Properties predicted by machine learning (not first-principles results)

[ML-r2SCAN+U and HSE06] SrV4O10 (P-1): reflectance in the transparent region below the gap = 0.13
[ML-r2SCAN+U] CrFeSbO6 (P42nm): average phonon frequency = 401 cm-1
[ML-r2SCAN+rVV10] AuGaSe2 (I-42m, No. 121): m*h,∥c = 0.6 m_0
[ML-r2SCAN] Mg5In4Ag (P4/mmm): density = 5.2 g/cc
[ML-r2SCAN] Sc2MgRh4Sb3 (P-4m2, No. 115): visible light transmittance of a 10 nm film = 27 %
[ML-r2SCAN+rVV10] Pnma GeSe(100) on Fm-3m PbTe(100): interface dipole (ID) = 0.1 eV
[ML-r2SCAN] Au3Se3BrCl2 (C2, No. 5): predicted derivative of the smallest direct gap with respect to ln V = 1.5 eV
[ML-r2SCAN] Si5Al6 (Immm, No. 71): elastic stiffness constant C66 = 46 GPa